Estimates for ideal, clean interfaces

Crystal & Method & Remark & W_sep [J/m2] \\
\hline
Ir4Si5(001)/NiSi2(110) stack & ML-predicted r²SCAN+rVV10 & - & 2.49 \\
Nb3Sn(100)/MoO3(100) stack & ML-predicted r²SCAN+rVV10 & this method failed a lab check: work of separation & 3.23 \\
TaSe3(001)/cubic GeTe(110) stack & ML-predicted r²SCAN+rVV10 & this method failed a lab check: work of separation & 0.41 \\
Cr5B3(112)/Li(110) stack & ML-predicted r²SCAN+rVV10 & - & 2.69 \\